Values estimated by a neural network for real and hypothetical materials:

We ran ML-DFT-r2SCAN on Ti₄BaRu₅ in P4/mmm, #123 and found that its optical absorption per unit volume of a small spherical particle in water between 700 and 1350 nm is 4.08 μm²/μm³.

When MgNPd in Immm, #71 is calculated with ML-DFT-r2SCAN, the optical absorption per unit volume of a small spherical particle in water between 700 and 1350 nm is 9.5 μm²/μm³.